Estimated by a model fitted to DFT

## Pt(111)/CoGa(110) interface
ML-estimated r²SCAN+rVV10 results
work of separation: 3.95 J/m²

## Tm(0001)/SiC(100) [F$\bar{4}$3m] interface
ML-estimated r²SCAN+rVV10 results
remark: this method failed a lab check: work of separation
work of separation: 5.15 J/m²

## MgB$_4$(101)/RbTbSe$_2$(10$\bar{1}$4) interface
ML-estimated r²SCAN+rVV10 results
work of separation: 1.37 J/m²

## C2/m CuAl(10-1) on Pm-3m BaNbO3(100)
ML-estimated r²SCAN+rVV10 results
work of separation: 1.66 J/m²